junction between β-Ga2O3 and β-Al1.25In0.5Ga0.25O3, strained to β-Al1.25Ga0.75O3 (010) by an ML model of a dielectric-dependent hybrid + SOC (remark: this method failed a lab check) => electron barrier from the first layer into the second 0.32 eV
junction between CaZrO3 and NaNbO3, strained to AgNbO3 (001) by an ML model of a dielectric-dependent hybrid + SOC (remark: this method failed a lab check) => electron barrier from the first layer into the second -2.51 eV